These calculated values have been blurred a little, so none is exact.

The entry for O replacing N next to F replacing N in gallium mononitride records the approximate HSE06 hybrid DFT metastable (+2/+1) charge transition level below the CBM as about 1.46 eV.
In approximate HSE06 hybrid DFT, the metastable (+3/+2) charge transition level below the CBM associated with a Ga interstitial next to In replacing Ga in monoclinic gallium sesquioxide is about 0.39 eV.
Density functional theory with approximate HSE06 hybrid DFT puts the metastable (+4/+3) charge transition level below the CBM for S on O's site next to S on O's site in β-Ga2O3 (C2/m) (remark: S_O–S_O(+4) may not be converged; the host may rearrange around S_O–S_O(+4)) at about 2.87 eV.
Here the metastable (−2/−3) charge transition level below the CBM for F at an interstitial site next to a missing Ga atom in gallium mononitride (remark: v_Ga–F_i can rearrange into a lower defect) is given by approximate HSE06 hybrid DFT as about 0.6 eV.
In the approximate HSE06 hybrid DFT description of Mg replacing Ti next to F replacing O in anatase titanium(IV) oxide (I4<sub>1</sub>/amd) (remark: the host may rearrange around F_O–Mg_Ti(+1)), the metastable (+1/0) charge transition level below the CBM is about 2.6 eV.
Applied to Ca on Hf's site next to Mg on Hf's site in monoclinic HfO2 (P21/c) (remark: the host may rearrange around Ca_Hf–Mg_Hf(0)), approximate HSE06 hybrid DFT gives the metastable (0/−1) charge transition level below the CBM as about 4.04 eV.
In approximate HSE06 hybrid DFT, the metastable (+7/+6) charge transition level below the CBM associated with C replacing O next to C replacing O in bixbyite diindium trioxide (Ia-3) (remark: C_O–C_O(+6) may not be converged; a level of C_O–C_O may be missing) is about 2.69 eV.
For H at an interstitial site next to C replacing O in polar orthorhombic hafnium(IV) oxide (Pca2<sub>1</sub>), the approximate HSE06 hybrid DFT metastable (+4/+3) charge transition level below the CBM is 4.79 eV.
In the case of a C interstitial next to B replacing C in 4H-carborundum, the metastable (0/−1) charge transition level below the CBM from approximate HSE06 hybrid DFT is 1.0 eV.
